# Learned estimates of DFT results for real and hypothetical materials (not calculations)

compound, symmetry, functional, enthalpy of formation [eV per atom]
B2CO, No. 31, ML-HSE06, -0.97